Estimates, from a fitted model

For each compound: ML-estimated fundamental band gap [eV]; ML-estimated volume per atom V₀ [Å³]; ML-estimated modulus of elasticity [GPa]
K2NbAgSe4 is 2.15, 30.4, 19.7
Ho0.98La0.02AsO4 is 5.77, 13.05, 154
V2Eu4O11 is 2.96, 13.46, 142
PbZr0.98Ru0.02O3 is 3.26, 14.27, 147
Al0.9In0.1P is 2.46, 21.0, 115
InSb2Te4Br is 0.79, 32.0, 37.2
TiI0.8Br0.2O is 1.65, 21.1, 57
YbBr12 is 1.93, 34.9, 11.2
Zn0.9Cd0.2Cu1.95Ge0.96S4 is 2.13, 19.00, 87
BaRbCO3F is 6.24, 17.73, 48.6
CaYO(BO3) is 6.36, 12.73, 123
Sr7Ga2Se5S5 is 2.81, 26.1, 64
CsH4C4N2ClO3 is 3.66, 13.65, 15.6
CrAg1.75Bi5.75Se11 is 0.45, 26.3, 45.1
Nb2PdS6 is 0.82, 18.96, 63
Al0.8B0.2N is 5.91, 9.71, 337